{"formula": "Ga₂Sn₅As₅Ir₈", "sg": "P4̄, tetragonal", "xc": "ML-r²SCAN", "plasma frequency [eV]": 2.39}